Estimates for ideal, clean interfaces

At the ML-estimated r2SCAN+rVV10 level, TaAs(001) on RuGa2(010) (remark: this method failed a lab check: work of separation) shows a work of separation of 2.6 J/m². According to ML-estimated r2SCAN+rVV10, TiSi2(010) (Cmcm) on Nb5Se4(110) has a work of separation of 2.32 J/m². At the ML-estimated r2SCAN+rVV10 level, Ag2O(110) on rhombohedral Al2O3(01-12) shows a work of separation of 1.44 J/m². At the ML-estimated r2SCAN+rVV10 level, NdGa2(10-11) on NiB(110) shows a work of separation of 3.1 J/m². At the ML-estimated r2SCAN+rVV10 level, hexagonal Co(0001) on Al(111) shows a work of separation of 3.63 J/m². According to ML-estimated r2SCAN+rVV10, HfC(100) on GdNbO4(110) (remark: this method failed a lab check: work of separation) has a work of separation of 1.14 J/m². At the ML-estimated r2SCAN+rVV10 level, Rh(111) on hexagonal MoS2(0001) (remark: this method failed a lab check: work of separation) shows a work of separation of 1.67 J/m². At the ML-estimated r2SCAN+rVV10 level, Fm-3m ThGe(100) on P-3m1 Ni2In3(10-10) shows a work of separation of 2.31 J/m².